Surrogate-model predictions

| Compound | Case | Theory | Remark | CBM-referenced depth of ε(0/-1) [eV] |
|---|---|---|---|---|
| rhombohedral LaAlO3 | complex of Hf on the La site and Zn replacing an Al atom | estimated HSE06 | shallow levels aren't counted | 0.35 |